According to ML-r²SCAN, Na4ThW4O16 (space group I41/a) has an ε_ion of 5.1.
At the ML-r²SCAN level, La3Bi5O12 (space group I-43m) shows an ε_ion of 12.6.
At the ML-r²SCAN level, Ag1 Lu1 Se4 Zn2 (space group #121) shows an ε_ion of 3.38.
At the ML-r²SCAN level, Ga4Al2O9 (space group P213) shows an ε_ion of 8.1.
At the ML-r2SCAN and r2SCAN+rVV10 level, Ga4 Sb2 Si1 Te1 (space group #4) shows an ε_ion of 1.54.
According to ML-r²SCAN, Ca4 Hf2 N8 Ru1 Si1 (space group #14) has an ε_ion of 24.9.
According to ML-r²SCAN, Cr1 La2 O4 Si1 (space group #57) has an ε_ion of 15.9.
At the ML-r2SCAN and HSE06 level, Ba2 Cu1 O8 V2 (space group #12) shows an ε_ion of 6.7.
According to ML-r2SCAN and r2SCAN+rVV10, Ca5 Sb4 Sr1 (space group #164) has an ε_ion of 7.7.
According to ML-r2SCAN and r2SCAN+rVV10, Ge1 S8 Sr9 Te2 (space group #61) has an ε_ion of 9.7.
At the ML-r2SCAN and r2SCAN+rVV10 level, Cd1 Se1 Te1 Zn1 (space group #160) shows an ε_ion of 2.97.
According to ML-r²SCAN, C6 Co1 Cs3 S6 (space group #14) has an ε_ion of 2.29.
According to ML-r²SCAN, As1 Ir1 Te1 (space group #61) has an ε_ion of 5.2.
According to ML-r²SCAN, Ca3 O4 Sr1 (space group #15) has an ε_ion of 12.1.
According to ML-r²SCAN, Hf2 O6 Ti1 (space group #2) has an ε_ion of 16.4.
At the ML-r2SCAN and r2SCAN+rVV10 level, Ge1 K1 Se7 Y3 (space group #173) shows an ε_ion of 7.8.
At the ML-r2SCAN and r2SCAN+rVV10 level, Al2 Be3 S6 (space group #15) shows an ε_ion of 2.95.
At the ML-r2SCAN and HSE06 level, La3ReO7 (space group Cmcm) shows an ε_ion of 28.0.
At the ML-r2SCAN and r2SCAN+rVV10 level, K3 Nb1 S4 (space group #62) shows an ε_ion of 3.99.
At the ML-r2SCAN+U and HSE06 level, Cr3 Mg2 Mn6 O22 Te1 (space group #1) shows an ε_ion of 6.3.
According to ML-r2SCAN and r2SCAN+rVV10, Cd1 Mo2 O11 Te2 (space group #2) has an ε_ion of 11.9.
At the ML-r2SCAN and r2SCAN+rVV10 level, Br6 Ce1 Sn1 (space group #163) shows an ε_ion of 9.4.
At the ML-r²SCAN level, TlMnF3 (space group Pnma) shows an ε_ion of 15.9.
At the ML-r²SCAN level, Mg4 O6 Pt1 (space group #167) shows an ε_ion of 8.3.
At the ML-r2SCAN and r2SCAN+rVV10 level, F6 Ge1 H6 O2 (space group #187) shows an ε_ion of 2.59.
At the ML-r2SCAN+U and HSE06 level, Sr2SbVO6 (space group I4/m) shows an ε_ion of 13.8.
At the ML-r²SCAN level, F3 Li3 Mo1 O3 (space group #15) shows an ε_ion of 6.6.
At the ML-r2SCAN and r2SCAN+rVV10 level, I1 O1 Tl3 (space group #194) shows an ε_ion of 14.1.
According to ML-r2SCAN and HSE06, O6 Pt1 Ti2 (space group #15) has an ε_ion of 20.1.
At the ML-r²SCAN level, Mg2 O1 Se1 (space group #166) shows an ε_ion of 10.4.
At the ML-r²SCAN level, Ge1 In2 Mg1 P4 (space group #121) shows an ε_ion of 2.67.
At the ML-r²SCAN level, Sr9Nb3AlW3N18 (space group P-1) shows an ε_ion of 11.7.